ML estimates for known or invented materials:

Ga–Sb–Se glass (12 at.% Ga, 76 at.% Sb and 12 at.% Se) by ML-r2SCAN with HSE06's shift (remark: a learned potential made the glass; this method failed a lab check) => predicted Tauc band gap 0.27 eV
FrPaAs2 (R-3m, #166) by ML-r2SCAN+rVV10 => shear modulus μ 22.7 GPa
amorphous Y92Al8 oxide by ML-r²SCAN (remark: a learned potential made the glass) => DC dielectric constant 17.7
PtSn2/diamond(001) by ML-r2SCAN with HSE06 band edges (remark: this method failed a lab check) => ΦBn 4.55 eV
EuMgZn (Amm2), (102) surface by ML-r²SCAN => E_surf 0.80 J m⁻²
BaZn2Si2O7 (Cmcm, #63), Al-for-Zn substitution by ML-HSE (remark: further charges may be stable) => trap level Et − Ev (0/+) 5.13 eV
ScIn3/GaSb(001) by ML-r2SCAN with HSE06 band edges (remark: this method failed a lab check) => ΦBn 0.10 eV
ordered CdSe0.8S0.2 (P3m1, #156), F-for-S substitution by an ML model of the study of a defect (r2SCAN+rVV10, against HSE06's band edges, with one trapped carrier's self-interaction removed) (remark: further charges may be stable) => defect formation energy for a midgap Fermi level, minimized over the allowed atomic chemical potentials 0.58 eV
Zr(0001) on BeO(11−20) (wurtzite structure) by ML-r2SCAN+rVV10 with HSE06 band edges => ΦBn 4.51 eV
two-layer PbBi2Se4 by ML-r2SCAN+rVV10 (remark: this method failed a lab check) => work of separation 0.294 J m⁻²
In0.5625Al0.4375As/In0.25Ga0.75P on InP0.75Sb0.25(001) by ML-HSE06 + spin-orbit coupling (remark: this method failed a lab check) => CBO (In0.25Ga0.75P − In0.5625Al0.4375As) -0.04 eV
Bi3AsO6 (Aem2), As on Bi's site, in the growth that favours it most by ML-r2SCAN with HSE06 band edges (remark: further charges may be stable) => E_form (EF at midgap) 0.55 eV